Estimated by a model fitted to DFT

wurtzite AlN (space group P63mc), Se on N's site next to Ti on Al's site / ML-predicted hybrid DFT (HSE06) / binding energy (positive if bound) for Se_N (q = +1) + Ti_Al (q = +1) ⇌ (Se_N–Ti_Al) (q = +2) -0.43 eV
zinc-blende Si0.5Ge0.5, Li in an interstitial position next to Si-site B, ordered alloy phase / ML-predicted hybrid DFT (HSE06) / binding energy (positive if bound) for neutral defects 1.46 eV
rhombohedral perovskite LaAlO3, La-site Sr next to La-site Si / ML-predicted hybrid DFT (HSE06) (remark: shallow levels aren't counted) / transition level ε(2+/+) measured from the VBM 0.21 eV
diamond cubic Si (space group Fd-3m), interstitial C next to interstitial Co / ML-predicted hybrid DFT (HSE06) / binding energy (positive if bound) for Fermi energy at the valence band edge 0.66 eV
CuAu-I ordered In0.5Ga0.5As, As-site Te next to In-site Cu, ordered alloy phase / ML-predicted hybrid DFT (HSE06) / binding energy (positive if bound) for Cu_In (q = -2) + Te_As (q = +1) ⇌ (Cu_In–Te_As) (q = -1) 0.84 eV
monoclinic ZrO2 (space group P21/c), K on Zr's site next to Li on Zr's site / estimated hybrid DFT (HSE06) / binding energy (positive if bound) for Fermi level at the host's own trapped hole's level 0.85 eV
monoclinic HfO2 (space group P21/c, No. 14), Na in an interstitial position next to O-site C / estimated hybrid DFT (HSE06) / binding energy (positive if bound) for neutral defects 3.25 eV
quartz (SiO2) (space group P3221, No. 154), Fe in an interstitial position next to Si-site Mg / ML-estimated hybrid DFT (HSE06) / binding energy (positive if bound) for Mg_Si (q = -2) + Fe_i (q = +1) ⇌ (Mg_Si–Fe_i) (q = -1) 3.06 eV
bixbyite Sc2O3, diffusion of O-site Te via O vacancies, -2 charge state / ML-predicted DFT (r2SCAN) / migration barrier 3.52 eV
Al2O3 (space group C2/m), Pd migration by the interstitial mechanism, θ-phase, charge +1 / estimated DFT (r2SCAN) / migration barrier 0.35 eV
hexagonal La2O3, Cu in an interstitial position next to O-site F / ML-predicted hybrid DFT (HSE06) (remark: shallow levels aren't counted) / transition level ε(3+/2+) measured from the VBM 1.76 eV
Cu2O (space group Pn-3m, No. 224), Na in an interstitial position next to Cu-site Ti / ML-hybrid DFT (HSE06) / binding energy (positive if bound) for neutral defects 0.76 eV
SiC (space group F-43m), F migration by the interstitial mechanism, 3C, charge +1 / ML-estimated DFT (r2SCAN) / migration barrier 2.33 eV
cubic diamond (C), Cu in an interstitial position next to a N substitutional / ML-estimated hybrid DFT (HSE06) (remark: shallow levels aren't counted) / transition level ε(2+/+) measured from the VBM 0.94 eV
alpha-GaN, Co in an interstitial position next to Be in an interstitial position / ML-hybrid DFT (HSE06) (remark: shallow levels aren't counted) / transition level ε(4+/3+) measured down from the CBM 2.55 eV
monoclinic Ga2O3, Ga-site Ge next to Ga on the O site / ML-hybrid DFT (HSE06) (remark: shallow levels aren't counted) / transition level ε(+/0) measured from the VBM 2.68 eV
α-quartz GeO2, diffusion of interstitial H, -1 charge state / surrogate hybrid DFT (HSE06) / migration barrier 0.64 eV
zinc-blende AlAs, diffusion of interstitial Ta, +1 charge state / surrogate hybrid DFT (HSE06) / migration barrier 1.85 eV
cubic BAs (space group F-43m), Sc on B's site next to a vacancy of B / estimated hybrid DFT (HSE06) / binding energy (positive if bound) for neutral defects 0.8 eV
rock-salt TiN, diffusion of Ti-site B via Ti vacancies / surrogate DFT (r2SCAN) / migration barrier 3.08 eV
antiferrodistortive SrTiO3, Cu in an interstitial position next to Sr-site Ge / ML-hybrid DFT (HSE06) / binding energy (positive if bound) for neutral defects 0.67 eV
diamond-cubic Ge, Ni in an interstitial position next to H in an interstitial position / estimated hybrid DFT (HSE06) (remark: shallow levels aren't counted) / transition level ε(+/-) measured down from the CBM 0.43 eV
C-type Y2O3, Y-site Sn next to O-site S / ML-predicted hybrid DFT (HSE06) (remark: shallow levels aren't counted) / transition level ε(3+/+) measured from the VBM 1.36 eV
ZnSe (space group F-43m), Nb migration by the interstitial mechanism, zinc-blende, charge +3 / ML-DFT (r2SCAN) / migration barrier 1.31 eV